| Crystal | Space group | Method | Result |
|---|---|---|---|
| Pm-3m Ca3BiN(110) on I-42d MgGeP2(100) | - | ML-r²SCAN+rVV10 with HSE06 band edges | conduction-band offset (Ca3BiN minus MgGeP2) -0.13 eV |
| TiTe2 (titanium(IV) telluride) | P6_3mc | ML-r²SCAN+rVV10 | Debye temp. 184 K |
| Hf6Zr3FeSi10N3 | Pmm2 | ML-r2SCAN | Debye temp. 499 K |
| YGaSbO6 | P-31c | ML-r2SCAN | lowest bare plasma energy over all polarisations 0.95 eV |